Approximate values from a learned model (not first-principles results):

Q: What does ML-r2SCAN give for the (110) surface of Ca4TePd4W3O24 in P1?
A: The ionization potential is 6.43 eV.

Q: What does ML-r2SCAN give for the (101) surface of Sr2AgSbO6 in P21/m?
A: The ionization potential is 5.45 eV.